Machine-learning estimates, not calculations

[surrogate r2SCAN+rVV10] rhombohedral RbNdS₂(10-11) covered by orthorhombic ZrGe(110) (remark: this method failed a lab check: work of separation): interfacial work of separation = 0.74 J m⁻²
[surrogate r2SCAN+rVV10] cubic AlP(111)B covered by tetragonal TiAl(001) (remark: this method failed a lab check: work of separation): interfacial work of separation = 3.74 J m⁻²
[surrogate r2SCAN+rVV10] orthorhombic Sr₃P₄(100) covered by cubic SrS(100): interfacial work of separation = 0.46 J m⁻²
[surrogate r2SCAN+rVV10] orthorhombic YFeO₃(001) covered by cubic PrH₂(110) (remark: this method failed a lab check: work of separation): interfacial work of separation = 2.25 J m⁻²
[surrogate r2SCAN+rVV10] orthorhombic Hf₃AlN(001) covered by cubic Co₂MnGa(100): interfacial work of separation = 4.42 J m⁻²
[surrogate r2SCAN+rVV10] cubic PbSe(110) covered by cubic NdSe(100) (remark: this method failed a lab check: work of separation): interfacial work of separation = 0.95 J m⁻²
[surrogate r2SCAN+rVV10] tetragonal Mo₂B(001) covered by tetragonal Zr₅Te₄(110): interfacial work of separation = 2.13 J m⁻²
[surrogate r2SCAN+rVV10] tetragonal Nb₃Si₂(100) covered by tetragonal Ti₅Si₄(101): interfacial work of separation = 4.08 J m⁻²
[surrogate r2SCAN+rVV10] Fe(110) on NbSi2(0001) (C40 structure) (remark: this method has passed no lab check, and failed one on pairs that react): interfacial work of separation = 4.5 J m⁻²
[surrogate r2SCAN+rVV10] Fm-3m PtIn2(111) on Fm-3m NaCl(100) (remark: this method failed a lab check: work of separation): interfacial work of separation = 0.36 J m⁻²
[surrogate r2SCAN+rVV10] trigonal GaPO₄(0001) covered by cubic TmAu(111) (remark: this method failed a lab check: work of separation): interfacial work of separation = 3.33 J m⁻²
[surrogate r2SCAN+rVV10] cubic YSb(100) covered by cubic Co(100): interfacial work of separation = 2.2 J m⁻²
[surrogate r2SCAN+rVV10] P-6m2 WN(10-12) on I4/mmm In(101): interfacial work of separation = 2.85 J m⁻²
[surrogate r2SCAN+rVV10] hexagonal NbSe₂(0001) covered by hexagonal Ti₂GaN(0001): interfacial work of separation = 3.09 J m⁻²
[surrogate r2SCAN+rVV10] hexagonal AlB₂(0001) covered by cubic YH₂(111): interfacial work of separation = 2.72 J m⁻²
[surrogate r2SCAN+rVV10] cubic MgSe₂(110) covered by rhombohedral RbNdSe₂(10-14): interfacial work of separation = 0.55 J m⁻²
[surrogate r2SCAN+rVV10] rhombohedral PdCoO₂(0001) covered by rhombohedral PtCoO₂(11-20): interfacial work of separation = 3.28 J m⁻²
[surrogate r2SCAN+rVV10] tetragonal TeO₂(110) covered by tetragonal TaO₂(100) (remark: this method failed a lab check: work of separation): interfacial work of separation = 1.2 J m⁻²
[surrogate r2SCAN+rVV10] cubic BeS(110) covered by cubic YNi₂(110) (remark: this method failed a lab check: work of separation): interfacial work of separation = 1.82 J m⁻²
[surrogate r2SCAN+rVV10] tetragonal BaMoO₄(101) covered by tetragonal TaO₂(110) (remark: this method failed a lab check: work of separation): interfacial work of separation = 1.1 J m⁻²
[surrogate r2SCAN+rVV10] rhombohedral Bi₂Te₃(0001) covered by cubic TaN(100) (remark: this method failed a lab check: work of separation): interfacial work of separation = 0.94 J m⁻²
[surrogate r2SCAN+rVV10] Pbcm TlF(100) on R-3c Cr2O3(01-12): interfacial work of separation = 0.52 J m⁻²
[surrogate r2SCAN+rVV10] tetragonal InGaP₂(001) [zincblende (100)] covered by tetragonal VNi₃(101) (remark: this method failed a lab check: work of separation): interfacial work of separation = 3.8 J m⁻²
[surrogate r2SCAN+rVV10] tetragonal LaOF(101) covered by hexagonal WN(10-10) (remark: this method failed a lab check: work of separation): interfacial work of separation = 1.22 J m⁻²
[surrogate r2SCAN+rVV10] cubic NiAl(111) covered by hexagonal Hf(0001): interfacial work of separation = 4.29 J m⁻²
[surrogate r2SCAN+rVV10] F-43m ZnTe(111)B on Fm-3m SrCl2(111): interfacial work of separation = 0.2 J m⁻²
[surrogate r2SCAN+rVV10] cubic ZrN(100) covered by cubic ScAl₃(100): interfacial work of separation = 1.76 J m⁻²
[surrogate r2SCAN+rVV10] hexagonal Er(0001) covered by orthorhombic TaB(001): interfacial work of separation = 3.69 J m⁻²
[surrogate r2SCAN+rVV10] hexagonal LaGa₂(10-11) covered by cubic Co₂FeAl(100): interfacial work of separation = 3.32 J m⁻²
[surrogate r2SCAN+rVV10] rhombohedral CaSnO₃(0001) covered by hexagonal TaSi₂(0001) (remark: this method failed a lab check: work of separation): interfacial work of separation = 0.76 J m⁻²
[surrogate r2SCAN+rVV10] Ca(001)–NbC(110) interface (remark: this method has passed no lab check, and failed one on pairs that react): interfacial work of separation = 2.83 J m⁻²
[surrogate r2SCAN+rVV10] F-43m NiMnSb(100) on P213 RhSi(100): interfacial work of separation = 2.91 J m⁻²